Estimated by a model fitted to DFT

Calculations on tetragonal TaAs(103) on top of hcp Os(10-11) with ML-r2SCAN+rVV10 yield a work per unit area to separate the interface into two free surfaces of 3.81 J m⁻². Calculations on orthorhombic YAlO3(100) on top of antiperovskite Sr3BiN(110) with ML-r2SCAN+rVV10 yield a work per unit area to separate the interface into two free surfaces of 1.09 J m⁻². With ML-r2SCAN+rVV10, we obtain for hexagonal La(0001) on top of trigonal Ta2C(10-10) a work per unit area to separate the interface into two free surfaces of 3.96 J m⁻². Calculations on bcc Mo(100) on top of orthorhombic ZrPtGe(101) with ML-r2SCAN+rVV10 yield a work per unit area to separate the interface into two free surfaces of 4.18 J m⁻².